ML-r2SCAN+rVV10 gives amorphous silicon-boron-nitrogen-hydrogen (7 at.% Si, 54 at.% B, 33 at.% N and 6 at.% H, ρ = 2.748 g/cm³) (remark: a learned potential made the glass) a per-atom formation energy of -0.5 eV atom⁻¹.
ML-r2SCAN+rVV10 predicts that amorphous Ge51Te30S19 (remark: a learned potential made the glass) has a per-atom formation energy of 0.0 eV atom⁻¹.
ML-r2SCAN+rVV10 predicts that amorphous Zr35Ti31Nb18La16 oxide (remark: a learned potential made the glass) has a per-atom formation energy of -3.4 eV atom⁻¹.
ML-r2SCAN+rVV10 predicts that amorphous aluminum silicon scandium oxynitride (Si/(Al+Si+Sc) = 0.36, Sc/(Al+Si+Sc) = 0.16, N/(N+O) = 0.5) (remark: a learned potential made the glass) has a per-atom formation energy of -2.2 eV atom⁻¹.
ML-r2SCAN+rVV10 gives a-Ge0.61Si0.31Te0.08 (remark: a learned potential made the glass) a per-atom formation energy of 0.2 eV atom⁻¹.
ML-r2SCAN+rVV10 gives a-Ta0.63La0.21Nb0.16O2.29 (remark: a learned potential made the glass) a per-atom formation energy of -3.2 eV atom⁻¹.
ML-r2SCAN+rVV10 gives amorphous 58HfO₂-21TiO₂-11GeO₂-10SiO₂ (mol%) (remark: a learned potential made the glass) a per-atom formation energy of -3.3 eV atom⁻¹.
ML-DFT (r2SCAN) gives amorphous Co52Zr24B16Se8 (remark: a learned potential made the glass) a per-atom formation energy of -0.3 eV atom⁻¹.